* Y8As4Bi3S [R-3m]: ML-r2SCAN single-crystal elastic constant C13 48 GPa